Estimates for ideal, clean interfaces

[surrogate r²SCAN+rVV10] Pnma NiSi(111) on P-3m1 Ta2C(01-11): W_sep = 4.43 J/m²
[surrogate r²SCAN+rVV10] Pa-3 PdAs2(100) on a P4/mmm CoPt(001) substrate: W_sep = 3.05 J/m²
[surrogate r²SCAN+rVV10] Al3Sc(111)–VN(001) interface (remark: this method has passed no lab check, and failed one on pairs that react): W_sep = 1.87 J/m²
[surrogate r²SCAN+rVV10] Fd-3m LaNi2(100) on R-3m CaCN2(01-12) (remark: this method failed a lab check: work of separation): W_sep = 0.89 J/m²
[surrogate r²SCAN+rVV10] Pbam Y4C5(010) on a Fddd TiSi2(010) substrate: W_sep = 2.46 J/m²
[surrogate r²SCAN+rVV10] Ir(111) on NaTaO3(001) (orthorhombic perovskite structure) (remark: this method failed a lab check: a work of adhesion's change between two substrates): W_sep = 1.03 J/m²
[surrogate r²SCAN+rVV10] Cmcm Sr2Ta2O7(010) on a Pnma Ca3SiO(001) substrate: W_sep = 1.28 J/m²
[surrogate r²SCAN+rVV10] P6/mmm SrAg5(10-10) on a P6/mmm ZrB2(0001) substrate: W_sep = 2.7 J/m²
[surrogate r²SCAN+rVV10] P6/mmm AlB2(10-12) on a P4132 Mo3Al2C(100) substrate: W_sep = 3.41 J/m²
[surrogate r²SCAN+rVV10] Fm-3m Co2FeAl(100) on P63/mmc Zr(0001): W_sep = 5.06 J/m²
[surrogate r²SCAN+rVV10] F-43m VFeSb(100) on a Fm-3m NaBr(100) substrate: W_sep = 0.77 J/m²
[surrogate r²SCAN+rVV10] P42/mnm TaO2(100) on Pm-3m SrHg(100): W_sep = 1.73 J/m²
[surrogate r²SCAN+rVV10] R-3c Ni3C(10-14) on a P4/mmm FePt(101) substrate: W_sep = 3.79 J/m²
[surrogate r²SCAN+rVV10] I4/mmm Hf3Te2(001) on P63/mmc Ti3AlC2(0001): W_sep = 2.24 J/m²
[surrogate r²SCAN+rVV10] Ibam SiSe2(100) on a P42/mnm SnO2(101) substrate: W_sep = 0.29 J/m²
[surrogate r²SCAN+rVV10] Pbam Ti9Se2(010) on a Fmmm Cs2P3(001) substrate (remark: this method failed a lab check: work of separation): W_sep = 0.36 J/m²
[surrogate r²SCAN+rVV10] Fm-3m LaH2(111) on a P63/mmc Ta2GaC(0001) substrate: W_sep = 2.43 J/m²
[surrogate r²SCAN+rVV10] P4/nmm PbBrF(001) on an Ibam SiSe2(110) substrate: W_sep = 0.15 J/m²
[surrogate r²SCAN+rVV10] Fd-3m Fe3O4(110) on a Fm-3m Co2FeAl(110) substrate: W_sep = 2.62 J/m²
[surrogate r²SCAN+rVV10] P63/mmc Ti3SiC2(0001) on a Fm-3m ScB12(110) substrate: W_sep = 5.8 J/m²
[surrogate r²SCAN+rVV10] P213 PtAl(100) on Pm-3m ThTe(100): W_sep = 3.59 J/m²
[surrogate r²SCAN+rVV10] P63/mmc Ti2GaC(0001) on a P42/mnm IrO2(101) substrate: W_sep = 6.45 J/m²
[surrogate r²SCAN+rVV10] Pmmn Cu3Al(100) on a Pm-3m TiRe(111) substrate: W_sep = 3.89 J/m²
[surrogate r²SCAN+rVV10] Fm-3m DyH2(111) on a P42/mnm TiO2(100) substrate (remark: this method failed a lab check: work of separation): W_sep = 1.78 J/m²